{"compound": "Y6AlCo3Rh", "space_group": "No. 12", "method": "ML-DFT (r2SCAN)", "elastic constant (C33) [GPa]": 101}
{"compound": "Y2Au4Bi3Al", "space_group": "No. 115", "method": "ML-DFT (r2SCAN)", "elastic constant (C33) [GPa]": 107}
{"compound": "CaLaIn", "space_group": "No. 194", "method": "ML-DFT (r2SCAN)", "elastic constant (C33) [GPa]": 75}
{"compound": "CaIn2Sn6", "space_group": "No. 99", "method": "ML-DFT (r2SCAN)", "elastic constant (C33) [GPa]": 60}
{"compound": "RbMnO4", "space_group": "Pnma", "method": "ML-DFT (r2SCAN)", "elastic constant (C33) [GPa]": 33}
{"compound": "AlTa3(PO4)6", "space_group": "P1", "method": "ML-DFT (r2SCAN)", "elastic constant (C33) [GPa]": 105}
{"compound": "Sc6V5Sb2Mo4", "space_group": "No. 143", "method": "ML-DFT (r2SCAN)", "elastic constant (C33) [GPa]": 165}
{"compound": "calcium scandate", "space_group": "No. 14", "method": "ML-DFT (r2SCAN)", "elastic constant (C33) [GPa]": 251}
{"compound": "Ti5ZrIr6", "space_group": "No. 65", "method": "ML-DFT (r2SCAN)", "elastic constant (C33) [GPa]": 355}
{"compound": "ReP3", "space_group": "No. 62", "method": "ML-DFT (r2SCAN)", "elastic constant (C33) [GPa]": 375}
{"compound": "InZr2La", "space_group": "No. 51", "method": "ML-DFT (r2SCAN)", "elastic constant (C33) [GPa]": 102}
{"compound": "Sc3Pt4Sn2", "space_group": "No. 189", "method": "ML-DFT (r2SCAN)", "elastic constant (C33) [GPa]": 167}
{"compound": "Ba11Ru4O24", "space_group": "No. 88", "method": "ML-DFT (r2SCAN)", "elastic constant (C33) [GPa]": 133}
{"compound": "Zn4Se3Br2", "space_group": "No. 119", "method": "ML-r²SCAN+rVV10", "elastic constant (C33) [GPa]": 53}
{"compound": "BaMgAl2Sn", "space_group": "No. 44", "method": "ML-DFT (r2SCAN)", "elastic constant (C33) [GPa]": 86}
{"compound": "Cu2MgSrTe4", "space_group": "No. 111", "method": "ML-r²SCAN+rVV10", "elastic constant (C33) [GPa]": 50}